rhombohedral GaF$_{3}$(11-20) with a tetragonal TiAl$_{3}$(101) overlayer
functional: ML-r2SCAN+rVV10
interface dipole barrier: -2.6 eV

tetragonal BaTiO$_{3}$(100) with a perovskite YCrO$_{3}$(100) overlayer
functional: ML-r2SCAN+rVV10
interface dipole barrier: -0.6 eV

Fm-3m SnF3(110) on Imma Zn2SnO4(001) [spinel (100)]
functional: ML-r2SCAN+rVV10
interface dipole barrier: 1.1 eV

monoclinic BaBiO$_{3}$(111) with an orthorhombic Pb$_{3}$O$_{4}$(100) overlayer
functional: ML-r2SCAN+rVV10
interface dipole barrier: 0.7 eV

anti-Ruddlesden-Popper Ca$_{4}$P$_{2}$O(001) with a hexagonal TaB$_{2}$(10-11) overlayer
functional: ML-r2SCAN+rVV10
interface dipole barrier: 1.9 eV

I-42m Cu2CdGeTe4(001) on Fm-3m MgO(100), fit 2
functional: ML-r2SCAN+rVV10
interface dipole barrier: 0.9 eV

antifluorite Mg$_{2}$Si(110) with a fcc Pt(100) overlayer
functional: ML-r2SCAN+rVV10
interface dipole barrier: 1.9 eV

cubic AlAs(110) with a hexagonal SrAg$_{5}$(0001) overlayer
functional: ML-r2SCAN+rVV10
interface dipole barrier: -0.9 eV

orthorhombic BaZnOS(010) with a cubic CdS(110) overlayer
functional: ML-r2SCAN+rVV10
interface dipole barrier: 0.6 eV

rhombohedral KNdTe$_{2}$(10-14) with a γ-Li$_{3}$PO$_{4}$(101) overlayer
functional: ML-r2SCAN+rVV10
interface dipole barrier: -0.7 eV

tetragonal SnO$_{2}$(110) with a cubic GaP(100) overlayer, coincidence cell 4
functional: ML-r2SCAN+rVV10
interface dipole barrier: -0.8 eV

P42/mnm TaO2(110) on P42/mnm SnO2(110), fit 2
functional: ML-r2SCAN+rVV10
interface dipole barrier: -1.8 eV

orthorhombic SiSe$_{2}$(110) with a cubic TiC(100) overlayer
functional: ML-r2SCAN+rVV10
interface dipole barrier: 0.5 eV

Fm-3m KCl(110) on F-43m CdS(110)
functional: ML-r2SCAN+rVV10
interface dipole barrier: -1.6 eV

hexagonal AlN(10-10) with an α-SnWO$_{4}$(110) overlayer
functional: ML-r2SCAN+rVV10
interface dipole barrier: 0.3 eV

orthorhombic Sb$_{2}$Te$_{3}$(100) with a perovskite YScO$_{3}$(100) overlayer
functional: ML-r2SCAN+rVV10
interface dipole barrier: -0.2 eV